Estimated by a model fitted to DFT

- rhombohedral LaCuO3(01-12)/cubic Cu3NbSe4(100) stack: ML-estimated r²SCAN+rVV10 (remark: this method failed a lab check: work of separation) ideal work of separation 1.1 J m-2
- C2/c Ta2O5(100) on Pbcn BiVO4(010): ML-estimated r²SCAN+rVV10 ideal work of separation 1.5 J m-2
- cubic Pd3Sn(111)/cubic PrB6(111) stack: ML-estimated r²SCAN+rVV10 ideal work of separation 2.4 J m-2
- hexagonal Pt2B(0001)/L12 ThRh3(100) stack: ML-estimated r²SCAN+rVV10 ideal work of separation 3.9 J m-2
- rhombohedral YOF(01-12)/orthorhombic GeSe(100) stack: ML-estimated r²SCAN+rVV10 ideal work of separation 0.5 J m-2
- WC-type MoP(0001)/orthorhombic KCuO2(110) stack: ML-estimated r²SCAN+rVV10 (remark: this method failed a lab check: work of separation) ideal work of separation 3.6 J m-2
- hexagonal NiAs(10-10)/hexagonal NdGa2(10-11) stack: ML-estimated r²SCAN+rVV10 ideal work of separation 2 J m-2
- L12 Ni3Si(110)/tetragonal Mn2Au(001) stack: ML-estimated r²SCAN+rVV10 ideal work of separation 4.4 J m-2